Estimates for ideal, clean interfaces

* MoSi<sub>2</sub>(101) (I4/mmm) on a Ti<sub>2</sub>O<sub>3</sub>(11-20) (R-3c) substrate: ML-predicted r2SCAN+rVV10 work of separation 1.7 J/m²
* Bi(0001) bonded to CaO(110): ML-predicted r2SCAN+rVV10 (remark: this method failed a lab check: a work of adhesion's change between two substrates) work of separation 0.63 J/m²
* ZnCl<sub>2</sub>(100) (Pna2<sub>1</sub>) on a CaZn<sub>2</sub>As<sub>2</sub>(0001) (P-3m1) substrate: ML-predicted r2SCAN+rVV10 work of separation 0.67 J/m²
* SrSn(001) (Cmcm) on an AgScSe<sub>2</sub>(10-10) (P-3m1) substrate: ML-predicted r2SCAN+rVV10 (remark: this method failed a lab check: work of separation) work of separation 1.01 J/m²
* Sn(100) (I4<sub>1</sub>/amd) on an In(110) (I4/mmm) substrate: ML-predicted r2SCAN+rVV10 work of separation 0.9 J/m²
* SrPd<sub>5</sub>(0001) (P6/mmm) on a Li(110) (Im-3m) substrate: ML-predicted r2SCAN+rVV10 work of separation 3 J/m²
* CsAgO(101) (I4/m) on a TiO<sub>2</sub>(101) (I4<sub>1</sub>/amd) substrate: ML-predicted r2SCAN+rVV10 work of separation 0.46 J/m²
* Sn(100) (I4<sub>1</sub>/amd) on a Ti<sub>3</sub>AlN(110) (Pm-3m) substrate: ML-predicted r2SCAN+rVV10 work of separation 3.15 J/m²
* LaRh<sub>2</sub>(111) (Fd-3m) on a MoP(0001) (P-6m2) substrate: ML-predicted r2SCAN+rVV10 work of separation 3.57 J/m²
* MgCu<sub>2</sub>(100) (Fd-3m) on a W(100) (Pm-3n) substrate: ML-predicted r2SCAN+rVV10 work of separation 4.36 J/m²
* Co(0001) bonded to HfSi(210): ML-predicted r2SCAN+rVV10 (remark: this method has passed no lab check, and failed one on pairs that react) work of separation 3.79 J/m²
* CuI(11-20) (P6<sub>3</sub>mc) on a CaZn<sub>2</sub>As<sub>2</sub>(0001) (P-3m1) substrate: ML-predicted r2SCAN+rVV10 work of separation 0.4 J/m²
* PtSi(101) (Pnma) on a LiPd(10-10) (P-6m2) substrate: ML-predicted r2SCAN+rVV10 work of separation 3.31 J/m²
* Sc<sub>3</sub>InN(100) (Pm-3m) on a Ni<sub>3</sub>C(10-14) (R-3c) substrate: ML-predicted r2SCAN+rVV10 work of separation 3.73 J/m²
* ScAlN<sub>2</sub>(100) (Pmc2<sub>1</sub>) [wurtzite (11-20)] on a NiSi<sub>3</sub>P<sub>4</sub>(101) (I-42m) substrate: ML-predicted r2SCAN+rVV10 work of separation 1.63 J/m²
* Hf(0001) bonded to Ta<sub>3</sub>N<sub>5</sub>(110): ML-predicted r2SCAN+rVV10 (remark: this method failed its lab check) work of separation 3.23 J/m²